Estimated by a model fitted to DFT

compound  symmetry  system  theory  result
wurtzite GaN  -  Na incorporated on the Ga sublattice paired with Cl at an interstitial site (Na_{Ga}–Cl_{i})  estimated HSE06  complex binding energy (energy released on pairing) for neutral pair from neutral constituents 3.36 eV
bixbyite In2O3  Ia-3  As incorporated on the O sublattice paired with Mo incorporated on the In sublattice (As_{O}–Mo_{In})  ML-predicted HSE06  complex binding energy (energy released on pairing) for As_{O}^{0} + Mo_{In}^{2+} -> (As_{O}-Mo_{In})^{2+} 1.77 eV
alpha-Al2O3  -  Cl at an interstitial site paired with K at an interstitial site (Cl_{i}–K_{i})  ML-estimated HSE06  complex binding energy (energy released on pairing) for Cl_{i}^{2+} + K_{i}^{+} -> (Cl_{i}-K_{i})^{3+} -0.36 eV
cassiterite (SnO2)  -  Ag incorporated on the Sn sublattice paired with Mn at an interstitial site (Ag_{Sn}–Mn_{i})  ML-estimated HSE06  complex binding energy (energy released on pairing) for neutral pair from neutral constituents 6.1 eV
monoclinic HfO2  -  B incorporated on the Hf sublattice paired with Mn incorporated on the Hf sublattice (B_{Hf}–Mn_{Hf})  estimated HSE06  complex binding energy (energy released on pairing) for B_{Hf}^{-} + Mn_{Hf}^{0} -> (B_{Hf}-Mn_{Hf})^{-} 0.45 eV
HfSiO4  I4_1/amd  Ti incorporated on the Hf sublattice paired with Zn incorporated on the Hf sublattice (Ti_{Hf}–Zn_{Hf})  ML-estimated HSE06  complex binding energy (energy released on pairing) for Ti_{Hf}^{0} + Zn_{Hf}^{-} -> (Ti_{Hf}-Zn_{Hf})^{-} 0.22 eV
4H-SiC  -  Fe at an interstitial site paired with N at an interstitial site (Fe_{i}–N_{i})  ML-HSE06  complex binding energy (energy released on pairing) for Fe_{i}^{+} + N_{i}^{+} -> (Fe_{i}-N_{i})^{2+} 0.9 eV
2H-AlN  -  Li incorporated on the Al sublattice paired with Te incorporated on the N sublattice (Li_{Al}–Te_{N})  ML-predicted HSE06  complex binding energy (energy released on pairing) for Li_{Al}^{0} + Te_{N}^{2+} -> (Li_{Al}-Te_{N})^{2+} 4.21 eV
diamond cubic Si  Fd-3m  interstitial Be next to interstitial Cr  estimated HSE06  complex binding energy (energy released on pairing) for Fermi energy at mid-gap 0.85 eV
monoclinic ZrO2  P21/c  Si on Zr's site next to interstitial Mn  ML-estimated HSE06  complex binding energy (energy released on pairing) for neutral pair from neutral constituents 1.05 eV
bromellite (BeO)  -  B incorporated on the Be sublattice paired with vanadium at an interstitial site  estimated HSE06  complex binding energy (energy released on pairing) for B_{Be}^{-} + vanadium_{i}^{-} -> (B_{Be}-vanadium_{i})^{2-} 3.86 eV
Ge-I  -  Bi at a substitutional site paired with O at an interstitial site (Bi_{Ge}–O_{i})  ML-predicted HSE06  complex binding energy (energy released on pairing) for Bi_{Ge}^{+} + O_{i}^{0} -> (Bi_{Ge}-O_{i})^{+} 0.01 eV